Estimates for ideal, clean interfaces

We ran ML-predicted r2SCAN+rVV10 on an Ag2BaGeS4(001) (I-42m)/SnO2(100) (P4_2/mnm) stack and found that its interfacial work of separation is 0.6 J/m^2.
When P4/nmm LaCuOS(001) on P21/c NdS2(010) is calculated with ML-predicted r2SCAN+rVV10, the interfacial work of separation is 1.1 J/m^2.
We ran ML-predicted r2SCAN+rVV10 on a Ti2AlN(10-10) (P6_3/mmc)/Co2Si(101) (Pnma) stack and found that its interfacial work of separation is 2.7 J/m^2.
When a SrMg(110) (Pm-3m)/AlF3(10-14) (R-3c) stack is calculated with ML-predicted r2SCAN+rVV10 (remark: this method failed a lab check: work of separation), the interfacial work of separation is 1.1 J/m^2.
We ran ML-predicted r2SCAN+rVV10 on Pnma Co2Si(001) on Pmn21 Te2SO7(110) (remark: this method failed a lab check: work of separation) and found that its interfacial work of separation is 1.4 J/m^2.
When a HfSiS(001) (P4/nmm)/BaSnF6(10-10) (R-3) stack is calculated with ML-predicted r2SCAN+rVV10 (remark: this method failed a lab check: work of separation), the interfacial work of separation is 0.8 J/m^2.
We ran ML-predicted r2SCAN+rVV10 on a Na(100) (Im-3m)/Cu(111) (Fm-3m) stack and found that its interfacial work of separation is 1.2 J/m^2.
We ran ML-predicted r2SCAN+rVV10 on a TiSe(10-10) (P6_3/mmc)/MgWO4(010) (P2/c) stack (remark: this method failed a lab check: work of separation) and found that its interfacial work of separation is 0.4 J/m^2.
We ran ML-predicted r2SCAN+rVV10 on a TiO2(100) (P4_2/mnm)/Hf2N2S(01-11) (P-3m1) stack and found that its interfacial work of separation is 0.9 J/m^2.
We ran ML-predicted r2SCAN+rVV10 on a Ni3B(001) (Pnma)/SrIn2O4(101) (Pnma) stack (remark: this method failed a lab check: work of separation) and found that its interfacial work of separation is 1.8 J/m^2.
We ran ML-predicted r2SCAN+rVV10 on an YAg(110) (Pm-3m)/HoTl(111) (Pm-3m) stack and found that its interfacial work of separation is 1.9 J/m^2.
When P-3m1 TiTe2(0001) on R-3m RbTmO2(10-11) is calculated with ML-predicted r2SCAN+rVV10 (remark: this method failed a lab check: work of separation), the interfacial work of separation is 0.3 J/m^2.
When an Ag(100) (Fm-3m)/CuCl(110) (F-43m) stack is calculated with ML-predicted r2SCAN+rVV10 (remark: this method failed a lab check: work of separation), the interfacial work of separation is 0.9 J/m^2.
We ran ML-predicted r2SCAN+rVV10 on a LaBi(100) (Fm-3m)/V5Si3(100) (I4/mcm) stack and found that its interfacial work of separation is 2.3 J/m^2.
We ran ML-predicted r2SCAN+rVV10 on a Cd(0001) (P6_3/mmc)/SrO(100) (Fm-3m) stack (remark: this method failed a lab check: work of separation) and found that its interfacial work of separation is 0.6 J/m^2.
We ran ML-predicted r2SCAN+rVV10 on Pm-3m KMgF3(110) on P63mc GaN(11-20) and found that its interfacial work of separation is 0.9 J/m^2.
We ran ML-predicted r2SCAN+rVV10 on a Cu(100) (Fm-3m)/LaOF(001) (P4/nmm) stack (remark: this method failed a lab check: work of separation) and found that its interfacial work of separation is 0.8 J/m^2.
When P63/mmc Dy(10-10) on Fm-3m ErAs(100) is calculated with ML-predicted r2SCAN+rVV10, the interfacial work of separation is 1.8 J/m^2.
We ran ML-predicted r2SCAN+rVV10 on a Mg(10-10) (P6_3/mmc)/Sn(100) (I4_1/amd) stack and found that its interfacial work of separation is 1.2 J/m^2.
When the interface between RuAl(110) and V2C(111) is calculated with ML-predicted r2SCAN+rVV10 (remark: this method has passed no lab check, and failed one on pairs that react), the interfacial work of separation is 3.9 J/m^2.
When a Ni3Se2(10-11) (R32)/Ti2C(110) (Fd-3m) stack is calculated with ML-predicted r2SCAN+rVV10, the interfacial work of separation is 3.7 J/m^2.
We ran ML-predicted r2SCAN+rVV10 on the interface between Ag(111) and TaC(110) (remark: this method has passed no lab check, and failed one on pairs that react) and found that its interfacial work of separation is 2.8 J/m^2.
When a TaN(10-11) (P-62m)/Mo2C(101) (Pbcn) stack is calculated with ML-predicted r2SCAN+rVV10, the interfacial work of separation is 3.7 J/m^2.
When a CoAl(110) (Pm-3m)/Ba2NF(01-12) (R-3m) stack is calculated with ML-predicted r2SCAN+rVV10 (remark: this method failed a lab check: work of separation), the interfacial work of separation is 0.7 J/m^2.